Crystal & Space group & System & Method & Surface energy per unit area [J/m2] \\
\hline
CuPt (112) surface & I4$_1$/amd & - & ML-r2SCAN meta-GGA & 1.73 \\
NbSbO$_5$ (10$\bar{2}$) surface & C2/c & - & ML-r²SCAN+rVV10 & 1.16 \\
Sb$_3$OC (11$\bar{2}$3) surface & R$\bar{3}$ & - & ML-r2SCAN meta-GGA & 0.21 \\
Pr3YN4 & I-43m & (100) surface & ML-r2SCAN meta-GGA & 0.86 \\